We used a machine-learned model to estimate what the named method would give for every value below; these are not calculations or measurements. Some random noise has been added.

Within the ML-estimated HSE06 approximation, the neutral-state binding energy for the Y_Ti substitutional defect directly beside a single Na atom replacing Ti in tetragonal SrTiO3 takes the value -1.4 eV.
Turning to a complex of S at a site normally held by C and the P-on-C substitution at nearest-neighbour separation in 4H-SiC (remark: all defects neutral), the ML-estimated HSE06 pair binding energy amounts to 1.2 eV.
As for a single Zn interstitial with a single Zn interstitial as its nearest neighbour in CeO2, the neutral-pair binding energy (positive when the pair is more stable than its separate neutral parts) with ML-estimated HSE06 comes out at 1.0 eV.
ML-estimated HSE06 predicts the binding energy (separated minus paired, all defects neutral) for Cr substituting for La in the first coordination shell of Cl occupying one O site in La2O3 (P-3m1) to be 0.55 eV.
Density functional theory with ML-estimated HSE06 puts the pair binding energy (energy of the isolated neutral defects minus that of the neutral pair) for the Nb_i defect and the Zr-on-N substitution on neighbouring sites in Si2N2O (Cmc21) at 3.9 eV.
The ML-estimated HSE06 value of the defect-pair binding energy (all species neutral, positive for attraction) for one Sc atom in an interstitial position with interstitial Hf as its nearest neighbour in ZnO is -0.38 eV.
Turning to a pair of adjacent defects in In2O3 comprising substitutional Cu on the In site and a single Be atom replacing In, the ML-estimated HSE06 binding energy (drop in energy from two distant neutral defects to one neutral pair) amounts to 0.5 eV.
For monolayer MoSe2 with the Mo monovacancy sitting right next to one Cl atom in place of a host Se atom, the ML-estimated HSE06 binding energy (neutral pair relative to its separate neutral parts, positive if bound) is about 1.9 eV.
[ML-estimated HSE06] The pair stabilization energy (energy saved by combining two neutral defects into a neutral complex) for GaP containing the Pd_i defect and the Hf-on-Ga substitution as nearest neighbours is about 0.8 eV.
For the Pd interstitial and a single Bi atom replacing O in adjacent positions in the Ga2O3 (C2/m) lattice, we find the ML-estimated HSE06 complex binding energy (sum of the two neutral formation energies minus that of the neutral pair) to be about 2.18 eV.
The short answer is that the ML-estimated HSE06 binding energy (drop in energy from two distant neutral defects to one neutral pair) for monolayer WSe2 containing one Sb atom in place of a host Se atom and a single Pd atom replacing W as nearest neighbours is about 1.3 eV.
The ML-estimated HSE06 data give the pairing energy (isolated neutral defects minus neutral pair, positive if bound) for GeO2 (P3121) in which the Ge monovacancy has captured an extra Ag atom between lattice sites as 6.0 eV.
Modelling Li substituting for Ge next to a vacancy on the O sublattice in GeO2 (P3121) with ML-estimated HSE06, one finds that the pair binding strength (energy by which the neutral pair lies below its separate neutral constituents) is 5.90 eV.
